Surrogate-model predictions

We ran estimated r2SCAN+rVV10 on Mg(0001) on top of VB(101) (remark: this method has passed no lab check, and failed one on pairs that react) and found that its W_sep is 2.43 J/m2.

We ran estimated r2SCAN+rVV10 on the P6/mmm YGa2(11-20)/Pnma IrSi(011) interface and found that its W_sep is 2.61 J/m2.

When the P-3m1 MgCl2(0001)/P-62m CaAgAs(10-10) interface is calculated with estimated r2SCAN+rVV10, the W_sep is 0.32 J/m2.

When the Pnma IrGe(011)/I4/mcm BaTe2(101) interface is calculated with estimated r2SCAN+rVV10 (remark: this method failed a lab check: work of separation), the W_sep is 1.42 J/m2.

We ran estimated r2SCAN+rVV10 on I4/mcm TiSb2(110) on Pmmn RuB2(001) and found that its W_sep is 3.02 J/m2.

When the Pnma SrNbO3(100)/Im-3m W(110) interface is calculated with estimated r2SCAN+rVV10, the W_sep is 2.78 J/m2.

We ran estimated r2SCAN+rVV10 on CuAu(101) on TaSi2(10−11) (C40 structure) (remark: this method has passed no lab check, and failed one on pairs that react) and found that its W_sep is 2.75 J/m2.

When the P6_3/mmc Sm(0001)/R-3 Mo3Te4(10-11) interface is calculated with estimated r2SCAN+rVV10, the W_sep is 2.21 J/m2.

When the P6_3/mmc AuSn(10-11)/I4/mcm TiSb2(101) interface is calculated with estimated r2SCAN+rVV10, the W_sep is 1.35 J/m2.

When the Pbcn Rh2O3(100)/I-42m Cu2ZnGeS4(001) interface is calculated with estimated r2SCAN+rVV10, the W_sep is 1.54 J/m2.

When the P6_322 Ni3N(0001)/Fm-3m ZrN(100) interface is calculated with estimated r2SCAN+rVV10, the W_sep is 3.23 J/m2.

We ran estimated r2SCAN+rVV10 on the Fddd TiSi2(001)/P6_3/mmc La(0001) interface and found that its W_sep is 2.68 J/m2.

When the Im-3m Li(110)/P6_3/mmc Ti(10-11) interface is calculated with estimated r2SCAN+rVV10, the W_sep is 1.9 J/m2.

When the P6_222 NbGe2(10-10)/Pnna BiTaO4(110) interface is calculated with estimated r2SCAN+rVV10 (remark: this method failed a lab check: work of separation), the W_sep is 1.85 J/m2.

We ran estimated r2SCAN+rVV10 on the P6_3/mmc Nb2GaC(0001)/Pnma CaSnO3(100) interface (remark: this method failed a lab check: work of separation) and found that its W_sep is 3.84 J/m2.

We ran estimated r2SCAN+rVV10 on the Pm-3m Ni3Si(100)/Pnma NiSi(001) interface and found that its W_sep is 4.56 J/m2.